| Crystal | Symmetry | Case | Functional | Remark | M_tot(with vacancy) − M_tot(pristine) [μB] |
|---|---|---|---|---|---|
| In2PoS3 | P-1, triclinic | neutral Va(S) center | ML-r²SCAN+rVV10 | - | 0.00 |
| MgPd14Sb | P4/mmm | neutral Sb vacancy | ML-r2SCAN | - | 0.01 |
| RbAg2Se2 | I4/mmm, tetragonal | neutral Va(Se) center | ML-r2SCAN | - | 0.00 |
| Mn3Fe4Ge | Im-3m, cubic | neutral Va(Fe) center | ML-r2SCAN | - | -0.17 |
| ordered Mg1.125Zn0.875N | F-43m, cubic | neutral Va(N) center | ML-r2SCAN | - | 0.00 |
| ZnAlMoO4 | Cmcm, orthorhombic | neutral Va(O) center | ML-r²SCAN+U | - | 0.00 |
| TlHg3S2 | C2/m, monoclinic | neutral Va(S) center | ML-r²SCAN+rVV10 | - | 0.00 |
| YSb3Se3 | R-3m | neutral Se vacancy | ML-r²SCAN+rVV10 | - | 0.00 |
| KMg3GaTi3O12 | R-3, rhombohedral | neutral Va(O) center | ML-r2SCAN | - | -0.12 |
| Y3PdN2 | P63/mmc, hexagonal | neutral Va(N) center | ML-r2SCAN | - | 0.00 |
| YTm4BiS9 | R3, rhombohedral | neutral Va(S) center | ML-r²SCAN+D4 | 4f moments left out | 0.00 |
| ThPdNi | P-62m, hexagonal | neutral Va(Th) center | ML-LDA | - | 0.00 |
| Ag2CdSnTe3Se | Cm, monoclinic | neutral Va(Se) center | ML-r²SCAN+rVV10 | - | 0.00 |
| TlBaVO5 | C2/c, monoclinic | neutral Va(O) center | ML-r2SCAN | - | 0.00 |
| AgP3Se6 | R3 | neutral Se vacancy | ML-r2SCAN | - | -0.01 |
| Hf3GeO8 | I-42m, tetragonal | neutral Va(O) center | ML-r2SCAN | - | 0.00 |